These calculated values have been blurred a little, so none is exact

[approximate HSE06 hybrid DFT] rhombohedral LaAlO3 (space group #167), Si_{Al}–N_{O} pair: binding energy (positive if they attract) (between neutral defects) = 4.31 eV
[approximate HSE06 hybrid DFT] alpha-Al2O3 (space group R-3c), N on O's site next to a vacancy of Al (remark: N_O–v_Al can rearrange into a lower defect): transition level above valence band (-1/-3) = 3.35 eV
[approximate HSE06 hybrid DFT] monoclinic HfO2, Zr_{Hf}–W_{Hf} pair: binding energy (positive if they attract) (W_Hf(+2) + Zr_Hf(0) → W_Hf–Zr_Hf(+2)) = -0.05 eV
[approximate HSE06 hybrid DFT] GaN, N_{i} center: transition level above valence band (+1/0) = 1.94 eV